A fitted model's guesses for real and hypothetical materials (not first-principles results).

- FeTi5Zn4 (P4/mmm): ML-r²SCAN worst-axis ρ0λ 70 ×10⁻¹⁶ Ω m²
- Sr2AgSn (Cmmm): ML-r²SCAN worst-axis ρ0λ 53 ×10⁻¹⁶ Ω m²
- BaAu2InSn (P4/nmm): ML-r²SCAN worst-axis ρ0λ 26.3 ×10⁻¹⁶ Ω m²
- LaScPt2Ni2 (P-3m1): ML-r²SCAN worst-axis ρ0λ 28.6 ×10⁻¹⁶ Ω m²
- Y16Si21Sn3Sb32Pd8 (P21/m): ML-r²SCAN worst-axis ρ0λ 190 ×10⁻¹⁶ Ω m²
- Ga4Rh2MgSn (R-3m): ML-r²SCAN worst-axis ρ0λ 23.6 ×10⁻¹⁶ Ω m²
- BaSr2Al12Fe3 (Pm): ML-r²SCAN worst-axis ρ0λ 72 ×10⁻¹⁶ Ω m²
- Fe3Zr2 (P4/mmm): ML-r²SCAN worst-axis ρ0λ 26.6 ×10⁻¹⁶ Ω m²
- Ba15In5Co3Ag12Sn2 (Pm): ML-r²SCAN worst-axis ρ0λ 110 ×10⁻¹⁶ Ω m²
- La6IrPt2Al (P21/c): ML-r²SCAN worst-axis ρ0λ 40.0 ×10⁻¹⁶ Ω m²
- Y5Sb4S (Immm): ML-r2SCAN+rVV10 worst-axis ρ0λ 44.0 ×10⁻¹⁶ Ω m²
- CaAuInCo (Pm): ML-r²SCAN worst-axis ρ0λ 37.1 ×10⁻¹⁶ Ω m²